Machine-learning estimates, not calculations

A missing gallium atom next to scandium substituting for indium in IGZO (InGaZnO<sub>4</sub>) (space group P2/m) (an ordered alloy) was studied in estimated HSE06 hybrid DFT, where its complex binding energy (isolated defects minus complex) for E<sub>F</sub> = E<sub>v</sub> + E<sub>g</sub>/2 equals 0.05 eV. Within ML-predicted HSE06 hybrid DFT, Ag on Si's site next to a vacancy of N in β-Si3N4 (space group P63/m) (remark: shallow levels aren't counted) is found to have a (0/−) CTL above the VBM of 1.95 eV. Si on O's site next to interstitial Ni in θ-Al2O3 (space group C2/m) was studied in ML-estimated HSE06 hybrid DFT, where its complex binding energy (isolated defects minus complex) for (Si<sub>O</sub>-Ni<sub>i</sub>)[6+] from Si<sub>O</sub>[4+] + Ni<sub>i</sub>[2+] equals -2.4 eV. An interstitial hydrogen atom next to tungsten substituting for gallium in zinc blende gallium(III) arsenide (space group F-43m) was studied in ML-estimated HSE06 hybrid DFT, where its complex binding energy (isolated defects minus complex) for (W<sub>Ga</sub>-H<sub>i</sub>)[+] from W<sub>Ga</sub>[0] + H<sub>i</sub>[+] equals 1.11 eV. Tungsten substituting for gallium next to antimony substituting for gallium in hexagonal gallium(III) nitride was studied in surrogate HSE06 hybrid DFT (remark: shallow levels aren't counted), where its (2+/+) CTL above the VBM equals 2.85 eV. S on O's site next to interstitial Cr in wurtzite BeO (space group P63mc) was studied in estimated HSE06 hybrid DFT, where its complex binding energy (isolated defects minus complex) for E<sub>F</sub> = E<sub>v</sub> + E<sub>g</sub>/2 equals 0.61 eV. Within ML-predicted HSE06 hybrid DFT, beryllium substituting for yttrium next to boron substituting for yttrium in C-type yttria (remark: shallow levels aren't counted) is found to have a (2+/+) CTL above the VBM of 0.79 eV. Within ML-predicted HSE06 hybrid DFT, K on La's site next to interstitial H in hexagonal La2O3 (space group P-3m1) (remark: shallow levels aren't counted) is found to have a (−/3−) CTL below the CBM of 1.67 eV. An interstitial nickel atom next to an interstitial copper atom in zinc blende ZnSe was studied in ML-estimated HSE06 hybrid DFT, where its complex binding energy (isolated defects minus complex) for neutral pair from neutral constituents equals 0.31 eV. Within estimated HSE06 hybrid DFT, a fluorine self-interstitial next to nitrogen substituting for fluorine in fluorite calcium fluoride is found to have a complex binding energy (isolated defects minus complex) for (N<sub>F</sub>-F<sub>i</sub>)[−] from N<sub>F</sub>[0] + F<sub>i</sub>[−] of 1.2 eV. Within ML-predicted HSE06 hybrid DFT, Ag on Si's site next to Hf on Si's site in Si2N2O (space group Cmc21) is found to have a complex binding energy (isolated defects minus complex) for (Ag<sub>Si</sub>-Hf<sub>Si</sub>)[−] from Ag<sub>Si</sub>[−] + Hf<sub>Si</sub>[0] of 0.65 eV. Within ML-predicted HSE06 hybrid DFT, hafnium substituting for tungsten next to carbon substituting for sulfur in 2H-tungsten disulphide is found to have a complex binding energy (isolated defects minus complex) for neutral pair from neutral constituents of 0.51 eV. Within estimated HSE06 hybrid DFT, an interstitial vanadium atom next to an interstitial chlorine atom in c-silicon (remark: shallow levels aren't counted) is found to have a (2+/+) CTL above the VBM of 0.43 eV. Within ML-HSE06 hybrid DFT, potassium at a substitutional site next to gallium at a substitutional site in germanium-I is found to have a complex binding energy (isolated defects minus complex) for (Ga<sub>Ge</sub>-K<sub>Ge</sub>)[2−] from Ga<sub>Ge</sub>[−] + K<sub>Ge</sub>[−] of 0.32 eV. Within ML-r2SCAN meta-GGA, Ta migration by the interstitial mechanism in Cu2O (space group Pn-3m) (cuprite, charge +5) is found to have a migration barrier of 1.18 eV. Vacancy-assisted diffusion of substitutional iodine on oxygen sites in α-quartz silicon dioxide (charge state -1) was studied in ML-predicted r2SCAN meta-GGA, where its migration barrier equals 4.86 eV.